ML-r²SCAN+rVV10 with HSE06 band edges predicts that cubic NdZn(110) on a tetragonal InGaAs$_2$(100) [zincblende (110)] substrate (remark: this method failed a lab check; 4f levels left out) has an electron barrier of -0.08 eV.

ML-DFT (r2SCAN) predicts that orthorhombic La$_2$Ag$_2$Sn (Immm, #71) has an estimated band gap of 0.00 eV.

ML-hybrid DFT (HSE06) predicts that tetragonal SrTeS₄ (I-4, No. 82) has an estimated band gap of 2.19 eV.

ML-hybrid DFT (HSE06) gives V on Ca's site in Ca4Bi2O (I4/mmm) (remark: further charges may be stable) a transition level above valence band (0/-1) of 1.24 eV.

ML-DFT (r2SCAN) predicts that cubic Ta$_6$InSb (Pm$\bar{3}$, #200) has a plasma frequency of 3.63 eV.

ML-r²SCAN+rVV10 predicts that monolayer PbI2 on Pb(110) has a unrelaxed work of separation of 0.24 J/m².

ML-DFT (r2SCAN) gives hexagonal PdAg$_6$Zr (P$\bar{6}$m2, #187) a plasma frequency of 3.93 eV.

ML-DFT (r2SCAN) predicts that olivine Lu$_2$ZnS$_4$ has an electronic permittivity of 5.60.

ML-hybrid DFT (HSE06) predicts that H in an interstitial position in rhombohedral Li$_8$TaNb$_7$O$_{24}$ (R3, #146) (remark: further charges may be stable) has a transition level above valence band (0/-1) of 4.64 eV.

ML-r²SCAN+rVV10 gives TiN(001) on YF3(111) (β-YF3 structure) (remark: this method failed a lab check) a work of separation of 0.88 J/m².

ML-hybrid DFT (HSE06) gives the (0001) surface of Sc2IrO6 (P321) (from the bulk band edges) an ionization energy of 8.10 eV.

ML-hybrid DFT (HSE06) gives orthorhombic Si$_3$Se$_2$S$_4$ (Ibam, #72) an estimated band gap of 3.16 eV.